{"formula": "monoclinic SrSbO2I", "sg": "P2_1/m, #11", "xc": "ML-r²SCAN", "hole mass [m_e]": 1.23}
{"formula": "tetragonal Cs2ClAuF6", "sg": "I4/mmm, #139", "xc": "ML-r2SCAN+U", "hole mass [m_e]": 5.8}
{"formula": "orthorhombic Tl2YF5·H2O", "sg": "Cmcm, #63", "xc": "ML-r2SCAN+U+rVV10", "hole mass [m_e]": 2.13}
{"formula": "orthorhombic CsRb2TaTe4", "sg": "Pnma, #62", "xc": "ML-r2SCAN+rVV10", "hole mass [m_e]": 1.42}
{"formula": "triclinic KTlSeSO8", "sg": "P-1, #2", "xc": "ML-r²SCAN", "hole mass [m_e]": 6.4}
{"formula": "Na2SrReAg2I3Br6", "sg": "C2/m", "xc": "ML-r2SCAN+rVV10", "hole mass [m_e]": 2.21}
{"formula": "rhombohedral K9Na3HgBe5F24", "sg": "R3, #146", "xc": "ML-r²SCAN", "hole mass [m_e]": 40}
{"formula": "monoclinic ordered FeAs0.5P1.5", "sg": "Pm, #6", "xc": "ML-r²SCAN", "hole mass [m_e]": 1.37}
{"formula": "monoclinic Ca5Si4Ag6S16", "sg": "Pc, #7", "xc": "ML-r2SCAN+rVV10", "hole mass [m_e]": 2.05}
{"formula": "triclinic NiGeH5C8SeS8", "sg": "P-1, #2", "xc": "ML-r2SCAN+rVV10", "hole mass [m_e]": 5.6}
{"formula": "BaCaZn2O2Se2", "sg": "P3m1", "xc": "ML-r²SCAN", "hole mass [m_e]": 1.03}
{"formula": "rhombohedral TlBiCo2Cl8", "sg": "R-3, #148", "xc": "ML-r2SCAN+U+rVV10", "hole mass [m_e]": 10.6}
{"formula": "monoclinic K4Zn3SnF12", "sg": "C2/m, #12", "xc": "ML-r²SCAN", "hole mass [m_e]": 2.12}
{"formula": "orthorhombic SrGdAgSe3", "sg": "Pnma, #62", "xc": "ML-HSE06 with spin-orbit coupling where it matters, averaged at 300 K, over all directions", "mean hole mass in HSE06 [mₑ]": 0.77}
{"formula": "monoclinic HfTiCr2Pt2O12", "sg": "P2_1/c, #14", "xc": "ML-r²SCAN", "hole mass [m_e]": 2.74}
{"formula": "Tl2CrPO6", "sg": "R3", "xc": "ML-r2SCAN+U", "hole mass [m_e]": 2.30}